Rough figures, taken from calculations and perturbed at random.

The entry for the Mg_Zr–Y_Zr pair in baddeleyite (ZrO₂) records the approximate r²SCAN metastable transition level above valence band (-2/-3) as 0.5 eV.
The binding energy (positive if they attract) (between neutral defects) obtained with approximate HSE for the Al_Zr–W_Hf pair in monoclinic HfZrO₄ (Pc, monoclinic, alloy with ordered site occupancy) is 2.91 eV.
Note that the approximate r2SCAN+rVV10 work of separation for As₂SO₆ (001) with a BaSiO₃ (001) overlayer is about 0.45 J/m².
The value we adopt for the approximate HSE binding energy (positive if they attract) (between neutral defects) of the As_Ge–V_Ge pair in Ge is 1.4 eV.
In the case of the Zn₀.₉₃₇₅Mg₀.₀₆₂₅S₀.₅₆₂₅Se₀.₄₃₇₅/MgSSe (56.25% Se) heterojunction on a (001) GaAs substrate, the electron barrier from the first layer into the second from approximate HSE06+SOC is 0.1 eV.
Turning to diffusion of interstitial Sn in monoclinic InGaZnO₄ (P2/m, monoclinic, ordered crystalline, q=+2) (remark: r2SCAN's barrier changed by -0.48 eV from the smaller supercell to the larger, so it may not be converged in the cell's size; In r2SCAN a form with the displaced host atom further from the guest, or the host further rearranged, lies up to 0.3 eV below the lowest compact form), the approximate HSE migration barrier (along [0 1 0]) amounts to about 1.40 eV.
Approximate HSE | the Hf_Si–V_N pair in β-Si₃N₄ | transition level above valence band (+1/0) | 2.27 eV
Density functional theory with approximate r²SCAN puts the migration barrier (in all three dimensions) for vacancy-assisted diffusion of substitutional S on Si sites in cubic SiC (F4̄3m, cubic, 3C, q=0, unpaired electrons: 2) at 4.9 eV.
For N in place of P at the interface of In0.5Al0.5P on In0.5Ga0.5P(001) (1.55×10¹⁴ per cm²), the approximate r²SCAN energy relative to the main interface site (in place of P, in the interior of In0.5Ga0.5P) is about 0.7 eV.
Entry for Cu(111) on Si3N4(10−10) (α-silicon nitride structure) (remark: this method failed its lab check): approximate r2SCAN+rVV10 work of separation = about 1.8 J/m².
Entry for the β-Al₀.₅In₀.₂₅Ga₁.₂₅O₃/β-(Al₀.₂₅Ga₀.₇₅)₂O₃ heterojunction on a (2̄01) β-Al₀.₅In₀.₂₅Ga₁.₂₅O₃ substrate (remark: this method failed a lab check: barrier for holes): approximate dielectric-dependent hybrid+SOC hole barrier from the first layer into the second = 0.0 eV.
For a system consisting of the Ga dopant occupying Si site 1 in layer 4 of an amorphous Ti₀.₅₀(Si,Ge)0.50 contact to Si₀.₅Ge₀.₅ (2 Ge and 2 Si nearest neighbors, sample 14), the approximate r2SCAN (VASP, relaxed, force limit: 0.01) shift of the electron barrier is 0.6 eV.
